# Machine-learning estimates for possibly hypothetical materials (not first-principles results)

| compound | space group | system | functional | wavenumber below which vibrational modes carry 50% of the heat current [cm^-1] |
|---|---|---|---|---|
| MgBe3Te4 | P63mc | at 300 K | ML-r2SCAN+rVV10 | 53.7 |
| Mn2Ag3PSe6 | P1 | at 300 K | ML-r2SCAN | 21.7 |